Neither calculated nor measured, every value below is a machine-learned model's estimate of what the named method would find. Some random noise has been added.

Here the segregation energy (final minus initial energy as the dopant leaves the semiconductor interior for the best interface site) for substitutional As at the interface of ZrPt3 on Si(111) (remark: an idealized interface) is given by ML-predicted r2SCAN as about -0.8 eV.
Note that the ML-predicted r2SCAN dopant segregation energy (positive if the dopant prefers the semiconductor interior to every interface site) for a single Li interstitial at the buried interface of Nb-covered Si(110) (remark: an idealized interface) is -0.5 eV.
For a single Ti interstitial at the interface that Si(001) forms with Hf4CuSi4 (remark: an idealized interface), the ML-predicted r2SCAN segregation energy (minimum dopant energy over interface sites minus its energy within the semiconductor) is -2.40 eV.
The ML-predicted HSE06 data give the binding energy (positive if they attract) (between neutral defects) for Co on Ga's site next to interstitial Cu in β-Ga2O3 (C2/m) as about 0.6 eV.
Question: For the vacancy-dopant cluster SnSb2V in diamond cubic Si (Fd-3m, cubic), what is the total complex binding energy (summed formation energies of the neutral constituents minus that of the neutral cluster) in ML-predicted HSE06? Answer: 3.8 eV.
The ML-predicted HSE06 value of the pairing energy for neutral defects (energy cost of separating the pair) for the Vac<sub>Si</sub>–Zr<sub>i</sub> complex in elemental silicon is 3.4 eV.
The predicted work of separation (relaxed separated slabs minus the joined interface, per unit area, with the impurity on its preferred side) for a layer of Ir(001) on a substrate of LiTaO3(10-10) (lithium niobate type) with O at an areal density of 12.1 nm^-2 sandwiched between them (remark: not checked against measurements), using ML-predicted r2SCAN, is 0.3 J/m2.
At the ML-predicted HSE06 level, the binding energy (positive if they attract) (between neutral defects) for the (Li_i–Co_Si) defect complex in zinc-blende SiGe (#216, ordered alloy structure) is about 1.61 eV.
[ML-predicted HSE06] The trapping energy (energy released when the neutral cluster binds one more neutral interstitial) for the W_i defect held at a vacant site bordered by four S in substitutional positions in diamond-cubic Ge (Fd-3m) is 2.3 eV.
With ML-predicted r2SCAN, the work of adhesion (energy per area to part the interface into relaxed surfaces, leaving the impurity where the energy is lower) for a film of Pd(001) on ZrO2(-111) (baddeleyite structure) with Mn at 1.00 monolayer coverage at the interface (remark: not checked against measurements) is 1.67 J/m2.
